According to ML-r2SCAN, quasi-harmonic to first order, Rh<sub>4</sub>NpHfRb<sub>4</sub>S<sub>12</sub> in Fdd2 has a mean linear thermal expansion at 300 K by r2SCAN of 12.6 10⁻⁶/K.

At the ML-r2SCAN, quasi-harmonic to first order level, SnAu<sub>6</sub>Mg<sub>2</sub> in C2/m shows a mean linear thermal expansion at 300 K by r2SCAN of 19.4 10⁻⁶/K.

At the ML-r2SCAN level, Ga<sub>3</sub>Zr<sub>3</sub>N in Fd-3m shows a mean linear thermal expansion at 300 K of 10.2 ppm/K.

At the ML-r2SCAN level, strontium peroxide in P2<sub>1</sub>/m shows a mean linear thermal expansion at 300 K of 16.7 ppm/K.

According to ML-r2SCAN, quasi-harmonic to first order, InBaO<sub>3</sub> in Imma has a mean linear thermal expansion at 300 K by r2SCAN of 12.4 10⁻⁶/K.

According to ML-r2SCAN, quasi-harmonic to first order, IrNa<sub>2</sub>TeO<sub>6</sub> in R3 has a mean linear thermal expansion at 300 K by r2SCAN of 12.0 10⁻⁶/K.

According to ML-r2SCAN, quasi-harmonic to first order, SnNi<sub>7</sub> in P-6m2 has a mean linear thermal expansion at 300 K by r2SCAN of 12.9 10⁻⁶/K.

According to ML-r2SCAN, Co<sub>7</sub>Sc<sub>4</sub>Ge<sub>6</sub> in Im-3m has a mean linear thermal expansion at 300 K of 11.4 ppm/K.